Approximate values from a learned model for real and hypothetical materials (not calculations)

BaLa3Fe3TiO12 (space group R3), at 300 K / ML-r2SCAN+U / Cv-weighted anharmonic phonon linewidth as % of frequency 4.09
(NO)(SO₃F) (space group P1), at T = 300 K / ML-r²SCAN / Cv-weighted anharmonic phonon linewidth as % of frequency 5.44
Li₂AgCuS₂ (space group Ibam), at T = 300 K / ML-r2SCAN+rVV10 / Cv-weighted anharmonic phonon linewidth as % of frequency 5.50
NiSnO₂ (space group P1), at T = 300 K / ML-r2SCAN+U / Cv-weighted anharmonic phonon linewidth as % of frequency 4.51